Machine-learning estimates, not calculations

Formula, Space group, System, Method, Result
SiC, P63mc, "Sn migration by the vacancy mechanism, 4H, on C's site, paired with a vacancy of C, charge 0", ML-DFT-HSE06, migration barrier 5.92 eV
low quartz (SiO2), -, interstitial fluorine atom complexed with an oxygen interstitial (F_i–O_i), estimated DFT-HSE06, pairing energy (> 0 is attractive) for F_i[0] + O_i[+] -> (F_i-O_i)[+] 1.4 eV
monoclinic HfO2, P21/c, hafnium-site silver complexed with hafnium-site niobium (Ag_Hf–Nb_Hf), surrogate DFT-HSE06, pairing energy (> 0 is attractive) for Ag_Hf[3-] + Nb_Hf[0] -> (Ag_Hf-Nb_Hf)[3-] 0.22 eV
SiGe, F-43m, "Lu migration by the interstitial mechanism, ordered zinc-blende, charge +1", estimated DFT-HSE06, migration barrier 1.92 eV